# Surrogate-model predictions for possibly hypothetical materials

When La2AgS4 (space group P21/c) is calculated with ML-r2SCAN, the modulus of rigidity (G) is 25 GPa.

When ZrAl3 on SiGe(001) is calculated with ML-r²SCAN with HSE06 band edges (remark: this method failed a lab check), the Schottky barrier height for electrons is 0.5 eV.

When tetragonal Sr5CaGa2 (space group No. 140) is calculated with ML-r2SCAN, the modulus of rigidity (G) is 10 GPa.

When YMg3P3 (space group P63/mmc) is calculated with ML-r²SCAN+rVV10, the bulk modulus B is 69 GPa.

We ran ML-r²SCAN+rVV10 on pyrochlore Bi2Ir2O7(100) on a cubic ZnS(110) substrate (remark: this method failed a lab check) and found that its interface separation energy is 0.9 J/m2.

We ran ML-r²SCAN, quasi-harmonic to first order on Y3Zr2Si3TeI5 (space group C2/m) and found that its average linear CTE at 300 K (r2SCAN) is 14 ppm/K.

We ran ML-r2SCAN on non-crystalline SiSbTeSe (atomic ratio Si:Sb:Te:Se = 28:27:34:11) (remark: a learned potential made the glass) and found that its DC dielectric constant is 19.

When trigonal Cr6CN2 (space group No. 162) is calculated with ML-r2SCAN, the estimated bandgap is 0.0 eV.

When tetragonal YV2O4 (space group No. 141) is calculated with ML-r2SCAN, the estimated bandgap is 0.0 eV.

When the CuZn(110)–SrO-terminated SrTiO3(001) interface is calculated with ML-r²SCAN+rVV10 with HSE06 band edges, the Schottky barrier height for electrons is 1.1 eV.

We ran ML-r2SCAN on a neutral Pd vacancy in TiPd2Au (space group Pmmn) (Pd-rich) and found that its E_form is 1.6 eV.

When the La(001)–HfC(110) interface is calculated with ML-r²SCAN+rVV10 (remark: this method failed a lab check), the work of interfacial separation per unit area is 3.7 J/m2.

When BaZnGa (space group P4/mmm) is calculated with ML-r2SCAN, the bulk modulus B is 31 GPa.

When the monoclinic NiMgSi2As4 (001) surface (space group No. 12) is calculated with ML-r2SCAN, the surface energy σ is 0.4 J/m2.

We ran ML-r²SCAN with HSE06 band edges on a Ga-on-Tl antisite in trigonal Tl2GaAlO4 (space group No. 164) (remark: further charges may be stable) and found that its E(+/0) - E_VBM is 0.7 eV.

When the orthorhombic Hf3AlN(021)/α-GaF3(10-14) contact is calculated with ML-r²SCAN+rVV10 with HSE06 band edges (remark: this method failed a lab check), the Schottky barrier height for electrons is 0.9 eV.